Estimated by a model fitted to DFT

Crystal & Functional & Work of separation [J/m²] \\
\hline
film of YSi$_{2}$(11-20) [P6/mmm] on LiTl(110) [Pm-3m] & ML-predicted r²SCAN+rVV10 & 1.06 \\